Predictions of a model fitted to DFT for materials that may not exist:

With ML-HSE06 + spin-orbit coupling, we obtain for the junction between Ge and InxAl1−xP (x = 0.375) grown on InP(001) (remark: this method failed a lab check) a conduction band offset Ec(second layer) − Ec(first layer) of 0.33 eV.